amorphous Y52Sb42Sr6 oxynitride with 23% N by ML-HSE06 (remark: a learned potential made the glass) → estimated gap with tail states 3.2 eV
1T-TaSe2 contact to single-layer SnS2 by ML-r2SCAN+rVV10 with HSE06 band edges (remark: this method failed a lab check) → electron barrier 0.3 eV